At the ML-r²SCAN+rVV10 with HSE06 band edges level, the yttrium dititanate (100) (Fd-3m)/lutetium nitride (100) (Fm-3m) interface shows an E_v(Y2Ti2O7) - E_v(LuN) of -2.79 eV. According to ML-DFT (r2SCAN), Sn in dilute solid solution in Mo (molybdenum) has a solution energy relative to the elemental solute of 0.58 eV. According to ML-r²SCAN+rVV10, amorphous Mo60Al29Si11 oxide (remark: a learned potential made the glass) has a Young's modulus E of 51.6 GPa. At the ML-DFT (r2SCAN) level, a crystalline Hf3TiC4/a-HfSiO4 gate stack, interfacial oxygen 2 nm⁻² (remark: a learned potential made the glass) shows an unrelaxed work of separation of 2.67 J/m². At the ML-DFT (r2SCAN) level, LaHfSbO6 (No. 163) shows an ion-clamped dielectric constant of 3.83. At the ML-hybrid DFT (HSE06) level, LiEuNb3PS10 (No. 148) shows a predicted energy band gap of 0.26 eV. According to ML-r²SCAN+U, TlAgThCl6 (No. 163) has a predicted energy band gap of 3.91 eV. At the ML-DFT (r2SCAN) level, Ga4As2O9 (No. 55) shows an ion-clamped dielectric constant of 3.69. At the ML model of the study of adsorption in HSE06 (starting from r²SCAN's structures) level, a (011)-oriented surface of Ti10Zn3Pd3 (No. 16) shows a ΔE_H* (HSE06) of -1.26 eV. At the ML-r²SCAN+rVV10 with HSE06 band edges level, S vacancy in Li2SrTiS4 (I-42m) (remark: further charges may be stable) shows a donor level (0/+) above E_v of 2.36 eV. At the ML-r²SCAN+U level, Lu3Ga2Mo2O12 (P3m1) shows a predicted energy band gap of 1.20 eV. At the ML-DFT (r2SCAN) level, the neutral indium vacancy (VIn) in Sr3Ag2In (No. 164) (under indium-rich conditions) shows a formation energy E_f of 1.27 eV.